# Neural-network predictions for possibly hypothetical materials

Task: estimate the ML-HSE06 hybrid DFT result for H on As's site in Sn3As4O4 [I213] (remark: further charges may be stable).
Answer: acceptor ionization energy (0/−) 0.79 eV

Q: What does ML-r²SCAN with HSE06 band edges give for a substitutional N impurity at the O site in lanthanum zirconate [C2/m, no. 12] (remark: further charges may be stable)?
A: The acceptor ionization energy (0/−) is 2.10 eV.